La₂Pt₃B₄Sn in No. 115 was studied in ML-DFT-r2SCAN, where its density of states at the Fermi level with spin-orbit coupling equals 0.386 per eV per atom.
Within ML-DFT-r2SCAN, GeIrO₃ in No. 129 is found to have a density of states at the Fermi level with spin-orbit coupling of 0.320 per eV per atom.